Estimates, from a fitted model

Each compound, then its ML-estimated workfunction [eV]
Sn2Te3 = 5.0
Ba4C7 = 3.2
InYTeSe2 = 4.9
AlSi6 = 4.7
GdSbP = 4.1
BaFe1.91Co0.09As2 = 3.2
B6Sc = 5.2
La0.49Sr0.51B6 = 2.6